Estimates for ideal, clean interfaces

Task: estimate the surrogate r2SCAN+rVV10 result for hexagonal BaAg$_5$(10$\bar{1}$0) with a tetragonal NbP(001) overlayer.
Answer: work of separation 2.6 J/m²

Q: What does surrogate r2SCAN+rVV10 give for orthorhombic Ag$_2$BaSnS$_4$(001) with a cubic SmRh(100) overlayer (remark: this method failed a lab check: work of separation)?
A: The work of separation is 2.48 J/m².

Q: What does surrogate r2SCAN+rVV10 give for Ba(110) on RuB$_2$(210) (remark: this method has passed no lab check, and failed one on pairs that react)?
A: The work of separation is 2.15 J/m².

Task: estimate the surrogate r2SCAN+rVV10 result for tetragonal InBi(001) with an orthorhombic TiSi(110) overlayer.
Answer: work of separation 1.05 J/m²

Task: estimate the surrogate r2SCAN+rVV10 result for cubic Pb(100) with a hexagonal Hf$_5$Si$_3$(10$\bar{1}$0) overlayer.
Answer: work of separation 2.3 J/m²

Task: estimate the surrogate r2SCAN+rVV10 result for cubic Li$_3$NbO$_4$(100) with a tetragonal Pa(110) overlayer (remark: this method failed a lab check: work of separation).
Answer: work of separation 1.99 J/m²

Task: estimate the surrogate r2SCAN+rVV10 result for Pt3Sn(111) on VN(110) (rock salt structure) (remark: this method has passed no lab check, and failed one on pairs that react).
Answer: work of separation 2.8 J/m²

Q: What does surrogate r2SCAN+rVV10 give for cubic KTaO$_3$(110) with a tetragonal SnO$_2$(100) overlayer?
A: The work of separation is 1.43 J/m².

Q: What does surrogate r2SCAN+rVV10 give for hexagonal TaS$_2$(0001) with a cubic YIr$_2$(111) overlayer?
A: The work of separation is 2.51 J/m².

Task: estimate the surrogate r2SCAN+rVV10 result for orthorhombic TlI(010) with a trigonal SiO$_2$(10$\bar{1}$1) overlayer.
Answer: work of separation 0.83 J/m²

Q: What does surrogate r2SCAN+rVV10 give for orthorhombic Cu$_2$GeTe$_3$(101) with a rhombohedral As(0001) overlayer?
A: The work of separation is 0.54 J/m².

Task: estimate the surrogate r2SCAN+rVV10 result for P-3m1 Ta2C(0001) on Pnma Ni3B(010).
Answer: work of separation 5.89 J/m²

Q: What does surrogate r2SCAN+rVV10 give for cubic SrTl(100) with a cubic Sc$_3$InN(100) overlayer?
A: The work of separation is 1.88 J/m².

Q: What does surrogate r2SCAN+rVV10 give for hexagonal NbSe$_2$(0001) with an orthorhombic WTe$_2$(001) overlayer?
A: The work of separation is 0.39 J/m².

Q: What does surrogate r2SCAN+rVV10 give for rhombohedral RbYS$_2$(10$\bar{1}$4) with an orthorhombic GdScO$_3$(001) overlayer?
A: The work of separation is 0.83 J/m².

Task: estimate the surrogate r2SCAN+rVV10 result for R-3m MgCN2(01-12) on F-43m BeS(110).
Answer: work of separation 0.38 J/m²

Task: estimate the surrogate r2SCAN+rVV10 result for hexagonal Ti$_3$AlC$_2$(0001) with an orthorhombic ZrTe$_5$(010) overlayer.
Answer: work of separation 2.39 J/m²

Q: What does surrogate r2SCAN+rVV10 give for tetragonal NbP(001) with a TiSi$_2$(001) [Fddd] overlayer?
A: The work of separation is 4.22 J/m².

Task: estimate the surrogate r2SCAN+rVV10 result for cubic RbH(110) with a tetragonal TiAl(110) overlayer (remark: this method failed a lab check: work of separation).
Answer: work of separation 0.89 J/m²

Q: What does surrogate r2SCAN+rVV10 give for cubic ZnGa$_2$O$_4$(100) with a cubic Pd(100) overlayer (remark: this method failed a lab check: work of separation)?
A: The work of separation is 1.56 J/m².

Task: estimate the surrogate r2SCAN+rVV10 result for cubic MgAl$_2$O$_4$(110) with a cubic TiNiSn(110) overlayer.
Answer: work of separation 2.02 J/m²

Q: What does surrogate r2SCAN+rVV10 give for orthorhombic IrSi(101) with a hexagonal Cd(0001) overlayer?
A: The work of separation is 1.64 J/m².

Task: estimate the surrogate r2SCAN+rVV10 result for cubic ZrB$_{12}$(111) with a cubic Co$_2$MnSi(111) overlayer.
Answer: work of separation 4.86 J/m²

Q: What does surrogate r2SCAN+rVV10 give for Fm-3m HoTe(100) on P-3m1 Mg3Sb2(10-11) (remark: this method failed a lab check: work of separation)?
A: The work of separation is 0.76 J/m².

Q: What does surrogate r2SCAN+rVV10 give for hexagonal Mg(10$\bar{1}$0) with a cubic ZrMo$_2$(100) overlayer?
A: The work of separation is 2.84 J/m².

Q: What does surrogate r2SCAN+rVV10 give for cubic InAs(111)A with a cubic AlSb(111)A overlayer?
A: The work of separation is 1.54 J/m².

Q: What does surrogate r2SCAN+rVV10 give for hexagonal Na$_3$Sb(10$\bar{1}$0) with an orthorhombic Cu$_3$Al(100) overlayer (remark: this method failed a lab check: work of separation)?
A: The work of separation is 0.85 J/m².

Q: What does surrogate r2SCAN+rVV10 give for Pd(001) on ZnF$_2$(100) (remark: this method has passed no lab check, and failed one on pairs that react)?
A: The work of separation is 0.61 J/m².

Task: estimate the surrogate r2SCAN+rVV10 result for cubic HfO$_2$(111) with an orthorhombic Ag$_2$O$_3$(010) overlayer.
Answer: work of separation 1.5 J/m²

Q: What does surrogate r2SCAN+rVV10 give for I-43d Cu15Si4(100) on I4/m Ta4N5(001)?
A: The work of separation is 2.01 J/m².

Q: What does surrogate r2SCAN+rVV10 give for Fd-3m YPt2(100) on Pnma MoO3(100) (remark: this method failed a lab check: work of separation)?
A: The work of separation is 3.25 J/m².